ML-r²SCAN+rVV10 with HSE06 band edges predicts that a Pnnm NiSb2 (010) contact on Pnma Ca3SiO (110) (remark: this method failed a lab check) has an n-type Schottky barrier of 0.74 eV.

ML-r²SCAN+rVV10 with HSE06 band edges predicts that a Pm-3m PdCu3 (110) contact on Fm-3m CaF2 (111) (remark: this method failed a lab check) has an n-type Schottky barrier of 3.49 eV.

ML-r²SCAN+rVV10 with HSE06 band edges predicts that Fm-3m YB12(111) on F-43m BeS(110) (remark: this method failed a lab check) has an n-type Schottky barrier of 1.36 eV.

ML-r²SCAN+rVV10 with HSE06 band edges predicts that an Im-3m W (110) contact on Fm-3m PbSe (100) (remark: this method failed a lab check) has an n-type Schottky barrier of -0.09 eV.